Predictions of a model fitted to DFT (not simulated directly):

| Compound | Space group | Case | Functional | Remark | Result |
|---|---|---|---|---|---|
| Cs$_2$Bi$_8$Se$_{13}$ | P2$_1$/m, monoclinic | (101) facet, from the bulk band edges | ML-r2SCAN+rVV10 | - | ionization energy 5.1 eV |
| Y$_3$AsTe$_2$ | I4/mmm, tetragonal | - | ML-r2SCAN | - | predicted band-gap energy 0.0 eV |
| ordered Ge$_{0.25}$Si$_{0.75}$ | P-4m2, tetragonal | Mg interstitial (Mg$_\text{i}$) | an ML model of the study of a defect (r2SCAN, against HSE06's band edges) | further charges may be stable | ΔH$_f$ of the defect at E$_F$ = E$_{VBM}$ + E$_g$/2 in its most favorable growth limit 2.3 eV |
| MgHgCd$_2$S$_4$ | I-42m, tetragonal | substitutional Ba on the Hg site (Ba$_\text{Hg}$) | ML-HSE06 | further charges may be stable | (+/0) level relative to the valence band maximum 0.2 eV |
| Ga$_6$B$_2$SbAs$_3$S$_4$ | R3m, rhombohedral | - | ML-HSE06 | - | predicted band-gap energy 1.3 eV |
| ZnAsS$_3$ | C2/m, monoclinic | 300 K | ML-r2SCAN+rVV10 | - | lattice contribution to thermal conductivity in the isotopically pure limit 1.6 W/(m·K) |
| TiS/c-BN(110) contact | - | - | ML-r2SCAN with HSE06 band edges | this method failed a lab check | n-type Schottky barrier height 3.0 eV |
| BL PdTeSe | - | - | ML-r2SCAN+rVV10 | this method failed a lab check | ideal work of separation 0.60 J/m² |
| PdSb/Ge(001) contact | - | - | ML-r2SCAN | - | specific interfacial energy 0.6 J/m² |
| amorphous Si21Te43S36 | - | - | an ML model of a learned potential | - | ρ$_{mass}$ 3.6 g/cc |
| interface between Ru(0001) and fluorite-type CeO$_2$(111) | - | - | ML-r2SCAN+rVV10 | this method failed a lab check | work of separation W$_{sep}$ 2.0 J/m² |
| Ca$_3$MgPtO$_6$ | R-3c, rhombohedral | (01-12) facet | ML-r2SCAN | - | surface energy 1.5 J/m² |
| La2Zn2ReP2WO12 | Fddd | neutral La vacancy, La-rich | ML-r2SCAN | - | defect formation energy 6.0 eV |
| GaN with an amorphous Hf$_{0.6}$Sc$_{0.4}$O$_{1.8}$ overlayer | - | - | ML-r2SCAN with hybrid band edges | a learned potential made the glass; this method failed a lab check | conduction band offset (barrier for electrons) 1.8 eV |
| AlSb/Hg$_x$Zn$_{1-x}$Te (x = 0.5) heterojunction, pseudomorphic on CdTe(001) | - | - | ML-HSE06 + spin-orbit coupling | this method failed a lab check | electron barrier from AlSb into Hg$_{0.5}$Zn$_{0.5}$Te -0.7 eV |
| Y$_3$PSi$_2$ | P-3m1, trigonal | - | ML-r2SCAN | - | predicted band-gap energy 0.0 eV |
| BaAg$_4$Au | P-6m2, hexagonal | (10-11) facet | ML-r2SCAN | - | surface energy 0.8 J/m² |
| amorphous Ni62Zr31P7 oxide | - | - | ML-r2SCAN+rVV10 | a learned potential made the glass | mass density ρ$_m$ 5.3 g/cc |
| Ca7Th(ScO3)6 | R-3 | O vacancy, in the growth that favours it most | ML-r2SCAN with HSE06 band edges | further charges may be stable | E$_{form}$ (E$_F$ at midgap) -0.7 eV |
| BaMg3(CO3)4 | R32 | Ni on Mg's site | ML-HSE06 | further charges may be stable | (0/-) level relative to the valence band maximum 4.9 eV |
| rhombohedral KPrO$_2$(0001) with a hexagonal Zr(10-10) overlayer | - | - | ML-r2SCAN+rVV10 | this method failed a lab check | work of separation W$_{sep}$ 0.3 J/m² |
| Y$_4$Ga$_2$O$_9$ | P2$_1$/c, monoclinic | - | ML-r2SCAN | - | static dielectric constant ε$_0$ 14 |
| Pt$_3$Zn$_2$Ga | Cmmm, orthorhombic | neutral vacancy on the Ga sublattice (V$_\text{Ga}$), Ga-rich | ML-r2SCAN | - | defect formation energy 1.1 eV |
| crystalline Pt3In on amorphous ZrO2 | - | - | ML-r2SCAN | a learned potential made the glass; this method failed a lab check | effective work function 4.9 eV |
| ZrGe on GaN(10-10) | - | - | ML-r2SCAN | - | specific interfacial energy 0.8 J/m² |
| monolayer phosphorene on Ni(100) | - | - | ML-r2SCAN+rVV10 | - | unrelaxed interfacial cleavage energy 4.2 J/m² |
| Ge/Al$_{0.75}$Ga$_{0.25}$As$_{0.625}$P$_{0.375}$ heterojunction, pseudomorphic on GaAs(001) | - | - | ML-HSE06 + spin-orbit coupling | this method failed a lab check | electron barrier from Ge into Al$_{0.75}$Ga$_{0.25}$As$_{0.625}$P$_{0.375}$ 0.0 eV |
| α-CdP$_2$(100)/tetragonal AlInP$_2$(100) [zincblende (110)] interface | - | - | ML-r2SCAN+rVV10 with HSE06 band edges | - | hole barrier from CdP$_2$ into AlInP$_2$ 0.1 eV |
| MgSiP$_2$ | I-42d, tetragonal | (101) facet, from the bulk band edges | ML-HSE06 | - | ionization energy 5.2 eV |
| Cs₂TaSbP₄O₁₆ | #147 | - | ML-r2SCAN | - | bulk modulus K 31 GPa |
| 45.1HfO$_2$–33.5ZnO–15.6B$_2$O$_3$–5.8SiO$_2$ glass (mol%) | - | - | ML-r2SCAN+rVV10 | a learned potential made the glass | tensile modulus 104 GPa |
| B2 YAg(110) with a C40 NbGe$_2$(10-10) overlayer | - | - | ML-r2SCAN+rVV10 | this method failed a lab check | work of separation W$_{sep}$ 2.8 J/m² |